## LuSi/AlAs(001)
ML-r2SCAN with HSE06 band edges results
remark: this method failed a lab check
barrier height ΦBn: 0.57 eV

## VSi2/GaN(10-10)
ML-r2SCAN with HSE06 band edges results
remark: this method failed a lab check
barrier height ΦBn: 0.66 eV

## TiAl3/α-Ga2O3(11-20)
ML-r2SCAN with HSE06 band edges results
remark: this method failed a lab check
barrier height ΦBn: 0.03 eV

## Ag3Sb/InGaP2(110)
ML-r2SCAN with HSE06 band edges results
remark: this method failed a lab check
barrier height ΦBn: 1.06 eV

## YIn on Si(111)
ML-r2SCAN with HSE06 band edges results
remark: this method failed a lab check
barrier height ΦBn: 0.31 eV

## Ta5As4/O-terminated diamond(111)
ML-r2SCAN with HSE06 band edges results
remark: this method failed a lab check
barrier height ΦBn: 3.19 eV

## NbZn3/SiGe(001)
ML-r2SCAN with HSE06 band edges results
remark: this method failed a lab check
barrier height ΦBn: 0.59 eV

## AuCu3 on Cd2SeTe(001)
ML-r2SCAN with HSE06 band edges results
remark: this method failed a lab check
barrier height ΦBn: 0.08 eV

## Hf3Rh5/Si(001)
ML-r2SCAN with HSE06 band edges results
remark: this method failed a lab check
barrier height ΦBn: 0.55 eV

## TaPd2/Si(111)
ML-r2SCAN with HSE06 band edges results
remark: this method failed a lab check
barrier height ΦBn: 0.60 eV

## VIr/Si(111), with segregated Se
ML-r2SCAN with HSE06 band edges results
remark: this method failed a lab check
barrier height ΦBn: 0.49 eV

## Ni2P/GaN(0001)
ML-r2SCAN with HSE06 band edges results
remark: this method failed a lab check
barrier height ΦBn: 1.34 eV